Estimated by a model fitted to DFT

| compound | space group | case | method | result |
|---|---|---|---|---|
| hafnium oxide (HfO2) | No. 29 | vacancy-mediated Y diffusion on the Hf sublattice, polar orthorhombic, -5 charge state | estimated r2SCAN meta-GGA | migration barrier 2.87 eV |
| anatase (TiO2) | - | Y-Be pair (Y(Ti)–Be(Ti)) | ML-predicted HSE06 hybrid DFT | binding energy (positive if they attract) (between neutral defects) 1.13 eV |
| cubic Sc2O3 | No. 206 | Cu-Ga pair (Cu(i)–Ga(O)) | surrogate HSE06 hybrid DFT | binding energy (positive if they attract) (Ga_O(+5) + Cu_i(+1) → Ga_O–Cu_i(+6)) -0.53 eV |
| aluminum arsenide (AlAs) | No. 216 | migration of the P interstitial, zinc-blende, +3 charge state | ML-r2SCAN meta-GGA | migration barrier 1.33 eV |
| wurtzite ZnO | No. 186 | Cl-In pair (Cl(i)–In(Zn)) | ML-HSE06 hybrid DFT | binding energy (positive if they attract) (between neutral defects) -0.57 eV |
| 2H-WSe2 | - | P-Ca pair (P(Se)–Ca(W)) | ML-predicted HSE06 hybrid DFT | binding energy (positive if they attract) (Ca_W(-1) + P_Se(-1) → Ca_W–P_Se(-2)) -0.13 eV |
| fluorite CaF2 | - | In-Be pair (In(Ca)–Be(Ca)) | ML-HSE06 hybrid DFT | binding energy (positive if they attract) (Fermi level at the conduction band's bottom) 0.13 eV |
| rock-salt MgO | - | S-Mn pair (S(O)–Mn(Mg)) | estimated HSE06 hybrid DFT | binding energy (positive if they attract) (Mn_Mg(-1) + S_O(0) → Mn_Mg–S_O(-1)) 0.74 eV |